# Predictions of a model fitted to DFT

[ML-r2SCAN with hybrid band edges] a-La0.6Ti0.4O1.03N0.44 on a GaN substrate (remark: a learned potential made the glass; this method failed a lab check): conduction band offset (La0.6Ti0.4O1.03N0.44 relative to GaN) = 1.05 eV
[ML-r2SCAN with hybrid band edges] amorphous Ta0.9Sr0.1O1.71N0.43 on GaN (remark: a learned potential made the glass; this method failed a lab check): conduction band offset (Ta0.9Sr0.1O1.71N0.43 relative to GaN) = 0.94 eV
[ML-r2SCAN with hybrid band edges] a-Hf0.8Ti0.2O1.45N0.36 on an InGaP2 substrate (remark: a learned potential made the glass; this method failed a lab check): conduction band offset (Hf0.8Ti0.2O1.45N0.36 relative to InGaP2) = 1.11 eV
[ML-r2SCAN with hybrid band edges] a-CaZrO3 on a 3C-SiC substrate (remark: a learned potential made the glass; this method failed a lab check): conduction band offset (CaZrO3 relative to 3C-SiC) = 2.66 eV
[ML-r2SCAN with hybrid band edges] a-Hf0.5Sn0.5O1.22N0.52 on a GaN substrate (remark: a learned potential made the glass; this method failed a lab check): conduction band offset (Hf0.5Sn0.5O1.22N0.52 relative to GaN) = -0.16 eV
[ML-r2SCAN with hybrid band edges] a-Hf0.6Sc0.4O1.8 on an InGaAs2 substrate (remark: a learned potential made the glass; this method failed a lab check): conduction band offset (Hf0.6Sc0.4O1.8 relative to InGaAs2) = 2.87 eV
[ML-r2SCAN with hybrid band edges] a-Ga0.9La0.1O1.5 on a 4H-SiC substrate (remark: a learned potential made the glass; this method failed a lab check): conduction band offset (Ga0.9La0.1O1.5 relative to 4H-SiC) = -0.76 eV
[ML-r2SCAN with hybrid band edges] a-Sc0.6Y0.4O1.5 on a Si substrate (remark: a learned potential made the glass; this method failed a lab check): conduction band offset (Sc0.6Y0.4O1.5 relative to Si) = 1.69 eV
[ML-r2SCAN with hybrid band edges] a-Si0.8La0.2O1.9 on an InAlAs2 substrate (remark: a learned potential made the glass; this method failed a lab check): conduction band offset (Si0.8La0.2O1.9 relative to InAlAs2) = 3.00 eV
[ML-r2SCAN with hybrid band edges] a-Sr0.6Nd0.4O1.2 on a 1L-MoS2 substrate (remark: a learned potential made the glass; this method failed a lab check; 4f levels left out): conduction band offset (Sr0.6Nd0.4O1.2 relative to MoS2) = 3.18 eV
[ML-r2SCAN with hybrid band edges] amorphous Ti0.7Nd0.3O1.85 on InGaP2 (remark: a learned potential made the glass; this method failed a lab check; 4f levels left out): conduction band offset (Ti0.7Nd0.3O1.85 relative to InGaP2) = 0.99 eV
[ML-r2SCAN with hybrid band edges] amorphous Sc0.7Sn0.3O1.65 on AlGaAs2 (remark: a learned potential made the glass; this method failed a lab check): conduction band offset (Sc0.7Sn0.3O1.65 relative to AlGaAs2) = 0.25 eV
[ML-r2SCAN with hybrid band edges] a-Nb0.8Ca0.2O2.2 on a GaN substrate (remark: a learned potential made the glass; this method failed a lab check): conduction band offset (Nb0.8Ca0.2O2.2 relative to GaN) = 1.06 eV
[ML-r2SCAN with hybrid band edges] a-Si0.9In0.1O1.42P0.35 on a Si substrate (remark: a learned potential made the glass; this method failed a lab check): conduction band offset (Si0.9In0.1O1.42P0.35 relative to Si) = 2.40 eV
[ML-r2SCAN with hybrid band edges] a-Ge0.9Ga0.1O1.95 on a 1L-WSe2 substrate (remark: a learned potential made the glass; this method failed a lab check): conduction band offset (Ge0.9Ga0.1O1.95 relative to WSe2) = -0.21 eV
[ML-r2SCAN with hybrid band edges] a-Y0.8Hf0.2O0.97N0.42 on a 1L-WS2 substrate (remark: a learned potential made the glass; this method failed a lab check): conduction band offset (Y0.8Hf0.2O0.97N0.42 relative to WS2) = 2.54 eV
[ML-r2SCAN with hybrid band edges, after melting in r2SCAN] a-Ga2Si2O7 on a Ge substrate (remark: this method failed a lab check): conduction band offset (Ga2Si2O7 relative to Ge) = 2.15 eV
[ML-r2SCAN with hybrid band edges] a-Ga0.8N0.2O1.6 on a 4H-SiC substrate (remark: a learned potential made the glass; this method failed a lab check): conduction band offset (Ga0.8N0.2O1.6 relative to 4H-SiC) = -0.63 eV
[ML-r2SCAN with hybrid band edges] a-Zr0.7Mg0.3O1.7 on an InGaSb2 substrate (remark: a learned potential made the glass; this method failed a lab check): conduction band offset (Zr0.7Mg0.3O1.7 relative to InGaSb2) = 2.69 eV
[ML-r2SCAN with hybrid band edges] a-Nb0.5Zr0.5O1.37P0.59 on a 1L-WSe2 substrate (remark: a learned potential made the glass; this method failed a lab check): conduction band offset (Nb0.5Zr0.5O1.37P0.59 relative to WSe2) = 0.22 eV
[ML-r2SCAN with hybrid band edges, after melting in r2SCAN] a-Nd2Ti2O7 on a Si substrate (remark: this method failed a lab check; 4f levels left out): conduction band offset (Nd2Ti2O7 relative to Si) = 1.07 eV
[ML-r2SCAN with hybrid band edges] amorphous Ta0.5Hf0.5O1.64N0.41 on GaN (remark: a learned potential made the glass; this method failed a lab check): conduction band offset (Ta0.5Hf0.5O1.64N0.41 relative to GaN) = 0.94 eV
[ML-r2SCAN with hybrid band edges] a-Zr0.8Er0.2O1.9 on a SiGe3 substrate (remark: a learned potential made the glass; this method failed a lab check; 4f levels left out): conduction band offset (Zr0.8Er0.2O1.9 relative to SiGe3) = 1.96 eV
[ML-r2SCAN with hybrid band edges] a-P0.8Lu0.2O2.3 on a GaN substrate (remark: a learned potential made the glass; this method failed a lab check): conduction band offset (P0.8Lu0.2O2.3 relative to GaN) = 4.57 eV